1. Ta$_{3}$N$_{5}$(011)/Rh(111) interface: ML-r2SCAN+rVV10 with HSE06 band edges n-SBH 0.5 eV